{"compound": "BiZr₂Sb(110)", "space_group": "I4̄", "method": "ML-r²SCAN", "vacuum work function [eV]": 4.07}
{"compound": "bilayer SbFe2Te2", "method": "ML-r2SCAN+rVV10", "remark": "this method failed a lab check", "work of separation W_sep [J/m2]": 0.372}
{"compound": "barium bismuth oxide(100)", "space_group": "Pm3̄m", "method": "ML-r²SCAN", "vacuum work function [eV]": 3.93}
{"compound": "SrAl₃Fe₃IrPt", "space_group": "I4̄2d", "method": "ML-r²SCAN", "K_0 [GPa]": 99}